Values estimated by a neural network for real and hypothetical materials

ML-r²SCAN run on V₂MnFeSi₂ [#148] finished: shear modulus = 119 GPa
ML-r²SCAN run on Mn₅Cu₁₀Sn₃Ge₂Se₂₀ [#164] finished: shear modulus = 22.2 GPa
ML-r²SCAN run on BaIrAl₂ [#63] finished: shear modulus = 33.1 GPa
ML-r²SCAN run on NaCo₄B₄ [#86] finished: shear modulus = 110 GPa
ML-r2SCAN+rVV10 run on Cs3SbO [Cm] finished: shear modulus = 5.9 GPa
ML-r²SCAN run on MnAuSe₄ [#10] finished: shear modulus = 19.9 GPa
ML-r²SCAN run on K₃Ga₂Bi₄O₁₁ [#2] finished: shear modulus = 19.8 GPa
ML-r2SCAN+rVV10 run on ScGaHfO₅ [#2] finished: shear modulus = 74 GPa
ML-r²SCAN run on Bi₄NbO₈Br [#60] finished: shear modulus = 34.3 GPa
ML-r2SCAN+U run on Ni₂CrTi₃(PO₄)₆ [#146] finished: shear modulus = 64 GPa
ML-r2SCAN+rVV10 run on KTlIn₂Se₄ [#97] finished: shear modulus = 15.8 GPa
ML-r²SCAN run on WAlAs [#15] finished: shear modulus = 100 GPa